Learned estimates of DFT results for real and hypothetical materials (not first-principles results)

[ML-r²SCAN] Ba15CuIr2RuPt2 (#12): figure of merit ρλ along the optimal transport axis = 45 ×10⁻¹⁶ Ω m²
[ML-r²SCAN] SrMg2Ge6 (Immm): figure of merit ρλ along the optimal transport axis = 19 ×10⁻¹⁶ Ω m²
[ML-r²SCAN] Te4Ni2SnGe4 (#12): figure of merit ρλ along the optimal transport axis = 22 ×10⁻¹⁶ Ω m²
[ML-r²SCAN] Ta8Ni (#139): figure of merit ρλ along the optimal transport axis = 8 ×10⁻¹⁶ Ω m²
[ML-r²SCAN] Ca2Cu2Al3 (#12): figure of merit ρλ along the optimal transport axis = 13 ×10⁻¹⁶ Ω m²
[ML-r²SCAN] V3Ga4Mo3C2 (P4/n): figure of merit ρλ along the optimal transport axis = 15 ×10⁻¹⁶ Ω m²
[ML-r²SCAN] CoIr2Zn (#160): figure of merit ρλ along the optimal transport axis = 6.4 ×10⁻¹⁶ Ω m²
[ML-r²SCAN+rVV10] Mn2CrSe4 (#12): figure of merit ρλ along the optimal transport axis = 35 ×10⁻¹⁶ Ω m²
[ML-r²SCAN] Bi2Se (#15): figure of merit ρλ along the optimal transport axis = 25 ×10⁻¹⁶ Ω m²
[ML-r²SCAN] Sc7Mn3ZnRh2 (P-6m2): figure of merit ρλ along the optimal transport axis = 21 ×10⁻¹⁶ Ω m²
[ML-r²SCAN] SrY3Ga2 (#26): figure of merit ρλ along the optimal transport axis = 41 ×10⁻¹⁶ Ω m²
[ML-r²SCAN] TiNb7V8Ru16 (#12): figure of merit ρλ along the optimal transport axis = 12 ×10⁻¹⁶ Ω m²
[ML-r²SCAN] Ca5Sn2Ga2 (#65): figure of merit ρλ along the optimal transport axis = 22 ×10⁻¹⁶ Ω m²
[ML-r²SCAN] Sr2CaLaZr2Sn4 (#156): figure of merit ρλ along the optimal transport axis = 44 ×10⁻¹⁶ Ω m²
[ML-r²SCAN] Sc2Co3Mg (R-3m): figure of merit ρλ along the optimal transport axis = 13 ×10⁻¹⁶ Ω m²
[ML-r²SCAN] TaVBi2 (#51): figure of merit ρλ along the optimal transport axis = 14 ×10⁻¹⁶ Ω m²
[ML-r²SCAN] LaPtCa2P (#107): figure of merit ρλ along the optimal transport axis = 24 ×10⁻¹⁶ Ω m²
[ML-r²SCAN] Zr3Ag2In2 (#12): figure of merit ρλ along the optimal transport axis = 18 ×10⁻¹⁶ Ω m²
[ML-r²SCAN] AlZn4Cu2Ag (#10): figure of merit ρλ along the optimal transport axis = 10 ×10⁻¹⁶ Ω m²
[ML-r²SCAN] Pr4AuZn3 (#123): figure of merit ρλ along the optimal transport axis = 15 ×10⁻¹⁶ Ω m²
[ML-r²SCAN] SrPd7Pt4W (#69): figure of merit ρλ along the optimal transport axis = 13 ×10⁻¹⁶ Ω m²
[ML-r²SCAN] Pr4Y7Si6 (#12): figure of merit ρλ along the optimal transport axis = 38 ×10⁻¹⁶ Ω m²
[ML-r²SCAN] SrPt2Ga (#62): figure of merit ρλ along the optimal transport axis = 16 ×10⁻¹⁶ Ω m²
[ML-r²SCAN] Sr2NiPdRu4 (#38): figure of merit ρλ along the optimal transport axis = 11 ×10⁻¹⁶ Ω m²
[ML-r²SCAN] Sr3Ru2Zn9 (Cmce): figure of merit ρλ along the optimal transport axis = 22 ×10⁻¹⁶ Ω m²
[ML-r²SCAN] Mg2PtCu3Ga4 (#63): figure of merit ρλ along the optimal transport axis = 10 ×10⁻¹⁶ Ω m²
[ML-r²SCAN] Sr4RhAg3 (Pmm2): figure of merit ρλ along the optimal transport axis = 18 ×10⁻¹⁶ Ω m²
[ML-r²SCAN] Ba2YbSc2Cu4O7 (#12): figure of merit ρλ along the optimal transport axis = 33 ×10⁻¹⁶ Ω m²
[ML-r²SCAN] ScV2Pd9 (#123): figure of merit ρλ along the optimal transport axis = 15 ×10⁻¹⁶ Ω m²
[ML-r²SCAN] SrCo3Al5 (#62): figure of merit ρλ along the optimal transport axis = 15 ×10⁻¹⁶ Ω m²
[ML-r²SCAN] Hf4AuInN2 (#61): figure of merit ρλ along the optimal transport axis = 17 ×10⁻¹⁶ Ω m²
[ML-r²SCAN] Fe3Au5 (#123): figure of merit ρλ along the optimal transport axis = 9 ×10⁻¹⁶ Ω m²